Surrogate-model predictions

Formula, Symmetry, Case, Functional, Result
2H-WSe2, P63/mmc, Be on W's site next to Zn on W's site, surrogate HSE06, binding energy of the complex for Be(W)[1-] + Zn(W)[1-] ⇌ (Be(W)–Zn(W))[2-] (positive means attraction) 0.61 eV
cubic scandium oxide, -, H(i)-I(O) complex, ML-HSE06, "binding energy of the complex for n-type limit, E_F = E_c (positive means attraction) 0.15 eV"
silicon, -, "vacancy-assisted diffusion of substitutional scandium on silicon sites, 1- charge state", surrogate HSE06, migration barrier 2.09 eV
2H-molybdenum disulfide, No. 194, W(Mo)-Cl(S) complex, ML-HSE06, binding energy of the complex for Cl(S)[1+] + W(Mo)[0] ⇌ (Cl(S)–W(Mo))[1+] (positive means attraction) -0.01 eV